Machine-learning estimates, not calculations

Im-3m Nb(100) on P63/mmc Ru(10-10) / ML-predicted r²SCAN+rVV10 / work of separation: 5.23 J/m²
KCl(110) covered by ErNiSb(110) / ML-predicted r²SCAN+rVV10 / work of separation: 0.98 J/m²
BeSe(110) covered by TbZn(100) / ML-predicted r²SCAN+rVV10 (remark: this method failed a lab check: work of separation) / work of separation: 1.54 J/m²
ZrSi2(010) covered by Co2MnGe(100) / ML-predicted r²SCAN+rVV10 / work of separation: 4.63 J/m²
Y2Ge2O7(001) covered by CrB(010) / ML-predicted r²SCAN+rVV10 (remark: this method failed a lab check: work of separation) / work of separation: 1.73 J/m²
LaRh(010) covered by YGe3(001) / ML-predicted r²SCAN+rVV10 / work of separation: 1.79 J/m²
P4/nmm CaHBr(001) on R-3m Sr3V2O8(01-12) / ML-predicted r²SCAN+rVV10 / work of separation: 0.33 J/m²
Pm-3m Ni3Si(100) on Immm K2PtS2(011) / ML-predicted r²SCAN+rVV10 (remark: this method failed a lab check: work of separation) / work of separation: 1.36 J/m²
MoP(10-10) covered by NiAs(10-11) / ML-predicted r²SCAN+rVV10 / work of separation: 2.32 J/m²
Tm(0001) covered by YMg(111) / ML-predicted r²SCAN+rVV10 / work of separation: 2.11 J/m²
Ca4Sb2O(001) covered by Nb3Te(100) / ML-predicted r²SCAN+rVV10 (remark: this method failed a lab check: work of separation) / work of separation: 1.31 J/m²
Pmmn TaNi3(100) on Pnma BaI2(101) / ML-predicted r²SCAN+rVV10 (remark: this method failed a lab check: work of separation) / work of separation: 0.93 J/m²
Ce(111) on B-ended MgB2(0001) (aluminium diboride structure) / ML-predicted r²SCAN+rVV10 (remark: this method has passed no lab check, and failed one on pairs that react) / work of separation: 5.4 J/m²
ZnAl2Se4(001) covered by BaTe3(001) / ML-predicted r²SCAN+rVV10 / work of separation: 0.44 J/m²
Ba2MgWO6(111) covered by CaF2(111) / ML-predicted r²SCAN+rVV10 / work of separation: 0.71 J/m²
Os(0001) on BaO-ended BaSnO3(001) (cubic perovskite structure) / ML-predicted r²SCAN+rVV10 (remark: this method failed a lab check: a work of adhesion's change between two substrates) / work of separation: 0.76 J/m²